crystal; method; remark; interfacial cleavage energy [J/m2]
Nb(110) on Nb-ended NbB2(0001) (aluminium diboride structure); ML-r²SCAN+rVV10; this method failed a lab check; 5.19
film of Al(001) on V-terminated V3Si(111) (A15 type); ML-r²SCAN+rVV10; this method failed a lab check; 3.41
film of Al3Sc(111) on NaCl(001) (rock salt type); ML-r²SCAN+rVV10; this method failed a lab check; 0.30
film of CoAl(110) on B-terminated NbB2(0001) (aluminium diboride type); ML-r²SCAN+rVV10; this method failed a lab check; 3.96
film of V(110) on NaF(001) (rock salt type); ML-r²SCAN+rVV10; this method failed a lab check; 0.45
film of In(101) on SnO2(100) (rutile type); ML-r²SCAN+rVV10; this method failed a lab check; 0.90
Ta(110) on VSi-ended V3Si(001) (A15 structure); ML-r²SCAN+rVV10; this method failed a lab check; 4.82
film of Bi(0001) on Li-terminated LiAlO2(101) (γ-LiAlO2 type); ML-r²SCAN+rVV10; this method failed a lab check; 0.25
film of CuPd(110) on Ti-terminated Ti2AlC(0001) (211 MAX type); ML-r²SCAN+rVV10; this method failed a lab check; 4.95
film of NiAl(110) on PbO(001) (litharge type); ML-r²SCAN+rVV10; this method failed a lab check; 0.55
film of Al(001) on NiSi2(111) (fluorite type); ML-r²SCAN+rVV10; this method failed a lab check; 2.00
film of Ni(111) on B-terminated TiB2(0001) (aluminium diboride type); ML-r²SCAN+rVV10; this method failed a lab check; 5.13
Cu3Au(111) on Pt2Si(112) (ThH2 structure); ML-r²SCAN+rVV10; this method failed a lab check; 2.92
film of TiAl(101) on MoC(10−11) (tungsten carbide type); ML-r²SCAN+rVV10; this method failed a lab check; 3.90
film of Ta(110) on LiTaO3(11−20) (lithium niobate type); ML-r²SCAN+rVV10; this method failed a lab check; 2.55
film of Ir(111) on Zr-terminated ZrB2(0001) (aluminium diboride type); ML-r²SCAN+rVV10; this method failed a lab check; 6.09